Learned estimates of DFT results for real and hypothetical materials (not first-principles results):

Task: estimate the ML-r2SCAN with HSE06 band edges result for a PdBi2 contact on Ge(110) (remark: this method failed a lab check).
Answer: ΦBn 0.6 eV